# Machine-learning estimates for known or invented materials (not first-principles results)

With ML-HSE06 with spin–orbit coupling, we obtain for the interface of Ga0.6875In0.3125P with Al0.625Ga0.375As0.8125Sb0.1875 (substrate: InP(001)) (remark: this method failed a lab check) a hole barrier from the first layer into the second layer of -0.13 eV.
Calculations on Mo2Si3O12 in C2/c, monoclinic with ML-DFT-r2SCAN yield a shear modulus G of 36.2 GPa.
With ML-HSE06 with spin–orbit coupling, we obtain for the interface of CdTe with Cd0.1875Zn0.8125Te (substrate: Zn0.375Cd0.625Te(001)) (remark: this method failed a lab check) a hole barrier from the first layer into the second layer of -0.02 eV.
Calculations on PdCu4Co7Cd7 in P3m1, trigonal with ML-DFT-r2SCAN yield an enthalpy of formation of 0.08 eV per atom.
With ML-r²SCAN+D3, we obtain for Ge23Te12Se65 glass (at.%) (remark: a learned potential made the glass) a predicted electronic gap not counting tail states of 1.60 eV.
With ML-r²SCAN+rVV10, we obtain for cubic Au(100) on hexagonal Ta2AlC(0001) (remark: this method failed a lab check) a work of separation per unit area of 4.41 J m⁻².
With an ML model of the study of adsorption in HSE06+D4 (starting from r²SCAN's structures), we obtain for Mn3GdLa4Ge4C2(001) in C2/m, monoclinic a HSE06-D4 Ead of H of -0.62 eV.
Calculations on the interchange of one Ba atom and one Sn atom in barium metastannate in C2/m, monoclinic (charge: 0) with ML-DFT-r2SCAN yield a defect formation energy E_form of a closely spaced antisite pair of 4.71 eV.
Calculations on Sn8InRb5 in C2, monoclinic with ML-DFT-r2SCAN yield a shear modulus G of 7.0 GPa.
With ML-DFT-r2SCAN, we obtain for magnesium nitride chloride in Pna21, orthorhombic a shear modulus G of 28.1 GPa.
Calculations on AgPdAs in P63/mmc, hexagonal with ML-DFT-r2SCAN yield a Drude plasma frequency of 5.91 eV.
With ML-DFT-HSE06, we obtain for arsenic-site tellurium in IrRhHf2As2 in Pm, monoclinic (remark: further charges may be stable) a transition level ε(+/0) measured from the VBM of 0.54 eV.
With ML-r²SCAN+rVV10 with HSE06 band edges, we obtain for orthorhombic ScGe(010) on cubic CaO(100) (remark: this method failed a lab check) a Schottky barrier height for electrons of 1.10 eV.
Calculations on trigonal HfSe2(0001) on rhombohedral Sr2NBr(10-11) with ML-r²SCAN+rVV10 (remark: this method failed a lab check) yield a work of separation per unit area of 0.41 J m⁻².
Calculations on the (310) surface of Ta2Be in I4/mcm with ML-DFT-r2SCAN yield a work function Φ of 4.22 eV.
With ML-DFT-r2SCAN, we obtain for Mg3Y3P5O20 in P-4, tetragonal (T = 300 K) a lattice thermal conductivity κl in the absence of isotopic disorder of 2.39 W/m-K.
Calculations on MnMgBa in Pnma, orthorhombic with ML-DFT-r2SCAN yield a predicted band-gap energy of 0.00 eV.
With ML-DFT-r2SCAN, we obtain for the interchange of one Ru atom and one Hf atom in Ru2ZrHf in P4/mmm, tetragonal (charge: 0) a defect formation energy E_form of a closely spaced antisite pair of 4.47 eV.
Calculations on AcRbS2 in Fmm2, orthorhombic with ML-r²SCAN+rVV10 yield a shear modulus G of 20.2 GPa.
With ML-DFT-r2SCAN, we obtain for the interchange of one Ni atom and one Cu atom in NiCu2Ca2 in C2/c, monoclinic (charge: 0) a defect formation energy E_form of a closely spaced antisite pair of 0.18 eV.
With ML-HSE06 with spin–orbit coupling, we obtain for the interface of Al0.8125In0.1875P with GaP0.75As0.25 (substrate: GaAs0.375P0.625(110)) (remark: this method failed a lab check) an electron barrier from the first layer into the second layer of 0.51 eV.
With ML-r²SCAN with HSE06 band edges, we obtain for a Mo2B/ZnO(000-1) Schottky junction (remark: this method failed a lab check) a Schottky barrier height for electrons of -0.02 eV.
Calculations on the interface of Ga0.375In0.625As with Mg0.5625Zn0.4375Se (substrate: InP(001)) with ML-HSE06 with spin–orbit coupling (remark: this method failed a lab check) yield a hole barrier from the first layer into the second layer of 1.37 eV.
With ML-r²SCAN+rVV10 with HSE06 band edges, we obtain for ML ZrSe2/Cu(100) (remark: this method failed a lab check) a Schottky barrier height for electrons of 0.25 eV.